# Machine-learning estimates for possibly hypothetical materials (not first-principles results)

Calculations on amorphous C0.95H0.05 (2.656 g/cm3) with ML-r²SCAN+rVV10 (remark: a learned potential made the glass) yield an energy of formation from the elements of 0.57 eV atom⁻¹.
Calculations on amorphous C0.49B0.44H0.07 (2.450 g/cm3) with ML-r²SCAN+rVV10 (remark: a learned potential made the glass) yield an energy of formation from the elements of 0.37 eV atom⁻¹.
With ML-r²SCAN+rVV10, we obtain for amorphous Al oxynitride with 81% N (remark: a learned potential made the glass) an energy of formation from the elements of -1.68 eV atom⁻¹.
Calculations on amorphous Hf60Ta17Nb15Cu8 oxide with ML-r²SCAN+rVV10 (remark: a learned potential made the glass) yield an energy of formation from the elements of -3.34 eV atom⁻¹.
With ML-r²SCAN+rVV10, we obtain for amorphous ZnO-SnO2-ZrO2 (42 mol% SnO2 and 8 mol% ZrO2, balance ZnO) (remark: a learned potential made the glass) an energy of formation from the elements of -1.86 eV atom⁻¹.
With ML-r²SCAN+rVV10, we obtain for amorphous Te55P33Ag12 oxide (remark: a learned potential made the glass) an energy of formation from the elements of -1.50 eV atom⁻¹.
With ML-r²SCAN+rVV10, we obtain for amorphous Zr54La46 oxide (remark: a learned potential made the glass) an energy of formation from the elements of -3.73 eV atom⁻¹.
Calculations on amorphous Ge18P13S21Se48 with ML-r²SCAN+rVV10 (remark: a learned potential made the glass) yield an energy of formation from the elements of -0.13 eV atom⁻¹.
With ML-r²SCAN+rVV10, we obtain for amorphous La2O3-SiO2-B2O3 (42.9 mol% La2O3 and 7.5 mol% B2O3, balance SiO2) (remark: a learned potential made the glass) an energy of formation from the elements of -3.45 eV atom⁻¹.
Calculations on amorphous Ta13Ti80Zr7 with ML-DFT (r2SCAN) (remark: a learned potential made the glass) yield an energy of formation from the elements of 0.14 eV atom⁻¹.
Calculations on amorphous Si75Zn25 with ML-DFT (r2SCAN) (remark: a learned potential made the glass) yield an energy of formation from the elements of 0.23 eV atom⁻¹.
With ML-r²SCAN+rVV10, we obtain for amorphous HfO2-Al2O3-ZrO2 (28.2 mol% Al2O3 and 5.1 mol% ZrO2, balance HfO2) (remark: a learned potential made the glass) an energy of formation from the elements of -3.53 eV atom⁻¹.